Pd$_5$PtAu$_6$ in Immm by ML-r2SCAN -> transverse sound velocity 1.54 km/s
NbCoCu7Pd in P4/mmm by ML-r2SCAN -> transverse sound velocity 2.50 km/s
Ga6SiNi3B2 in C2/m by ML-r2SCAN -> transverse sound velocity 2.98 km/s
Si$_3$GeB$_3$As$_5$Os$_4$W in P$\bar{1}$ by ML-r2SCAN -> transverse sound velocity 3.71 km/s